| compound | space group | functional | λ × ρ0 [×10⁻¹⁶ Ω m²] |
|---|---|---|---|
| Ca₄Sc₂Al₂Co₅Si₇ | P1, #1 | ML-r2SCAN | 27.9 |
| Cu3Sn4Te8 | R3m | ML-r2SCAN | 37.4 |
| SbIrPd₂ | P4/mmm, #123 | ML-r2SCAN | 18.1 |
| Y₃VCo₃Si₁₀B | P3, #143 | ML-r2SCAN | 31.1 |
| TbCr₄TePtS₈ | P2₁/m, #11 | ML-r2SCAN | 85 |
| Sr₃Pd₂Zn₄ | C2/m, #12 | ML-r2SCAN | 16.6 |
| Hf₁₈Zr₆V₃FeCu₂₀ | P4/mmm, #123 | ML-r2SCAN | 22.5 |
| Ca₄Bi₁₁ | P1̄, #2 | ML-r2SCAN+rVV10 | 28.1 |
| MgZnGaN | R-3c | ML-r2SCAN | 18.8 |
| Y₂Hf₄PdPtRh | P4₂/mnm, #136 | ML-r2SCAN | 18.2 |
| NbFe₂Pt₆ | P4₂/mnm, #136 | ML-r2SCAN | 16.3 |
| Mg₂In₈GaAg | Cm, #8 | ML-r2SCAN | 12.9 |
| Y₂Co₂Pd₅Al | P4/mbm, #127 | ML-r2SCAN | 25.5 |
| MgPb₂ | Fd3̄m, #227 | ML-r2SCAN | 11.6 |
| La₅InMo₂Pt₃ | F4̄3m, #216 | ML-r2SCAN | 36.9 |
| La₃Rh₂IrZn₃ | P6̄2m, #189 | ML-r2SCAN | 19.4 |